Source of all values: a machine-learned model estimating the named method's output, not calculations or measurements. Some random noise has been added.

At the ML-r2SCAN level, the dopant segregation energy (positive if the dopant prefers the semiconductor interior to every interface site) for the amorphous Y0.6B0.4O1.5/Si(001) heterointerface hosting substitutional N (remark: an idealized interface; a learned potential made the glass) is -1.0 eV.
The ML-r2SCAN segregation energy (minimum dopant energy over interface sites minus its energy within the semiconductor) for interstitial Cl at the interface that Si(001) forms with amorphous TiO2 (remark: an idealized interface; a learned potential made the glass) is -4.00 eV.
Next is the Co interstitial where Hf4CuSi4 meets Si(001) (remark: an idealized interface), where ML-r2SCAN puts the segregation energy (best interface site versus semiconductor bulk, negative values favour pile-up) at -3.1 eV.
The ML-r2SCAN functional places the dopant segregation energy for one C atom in an interstitial position at the Lu3Si5/Ge(111) interface (remark: an idealized interface) at about -2.9 eV.
At the ML-r2SCAN level, the interface segregation energy (referenced to the dopant inside the semiconductor, negative if the best interface site attracts it) for substitutional Ga on the Si site in the interfacial region of Ta2AlC/Si(111) (remark: an idealized interface) is about -0.8 eV.
This section concerns one Zn atom in an interstitial position at the interface of CaSi on Ge(001) (remark: an idealized interface), whose interfacial segregation energy (energy at the preferred interface site, taking the semiconductor interior as zero) in ML-r2SCAN is -2.67 eV.
The bulk-to-interface transfer energy (dopant energy at the best interface site minus that in the semiconductor) for a single Cr interstitial at the plane of contact between Cu and Si(111) (remark: an idealized interface), according to ML-r2SCAN, is about -1.4 eV.
ML-r2SCAN predicts the solute segregation energy (energy with the dopant at its preferred interface site less that with it in the semiconductor) for an extra Na atom between lattice sites at an interface site in the FeCo2Si/Si(110) stack (remark: an idealized interface) to be -0.82 eV.
If you need the energy of segregation (dopant at the optimal interface site minus dopant in the semiconductor) for Ta at an interstitial site located at the Si(111)/VIr3 boundary (remark: an idealized interface), ML-r2SCAN gives -2.6 eV.
Within ML-r2SCAN, the segregation energy for an extra Na atom between lattice sites at the interface that Si(001) forms with Nb3Pt (remark: an idealized interface) comes to -1.34 eV.
For one Zr atom in an interstitial position at the plane of contact between Nb3Rh and Si(001) (remark: an idealized interface), the energy of segregation (dopant at the optimal interface site minus dopant in the semiconductor) at the ML-r2SCAN level of theory is about -2.3 eV.
